Surrogate-model predictions

formula & space group & case & functional & remark & result \\
\hline
4H-SiC & - & H at an interstitial site adjacent to the Mo_Si substitutional defect & ML-predicted HSE06 & - & binding energy (Fermi level at the valence band's top) -0.46 eV \\
monoclinic HfO2 & P21/c & Al at a site normally held by Hf and a single Li atom replacing Hf side by side & surrogate HSE06 & shallow levels aren't counted & ε(-2/-4) referenced to the valence band edge 2.26 eV \\
theta-Al2O3 & C2/m & Re occupying one Al site immediately neighbouring Si substituting for Al & ML-HSE06 & - & binding energy of the pair in charge state +2 -0.45 eV \\